Surrogate-model predictions

Calculations on the V$_\text{Ge}$–Te$_\text{Ge}$ center in Ge with ML-estimated HSE06 (remark: shallow levels aren't counted) yield a transition level ε(-/2-) measured from the VBM of 0.43 eV.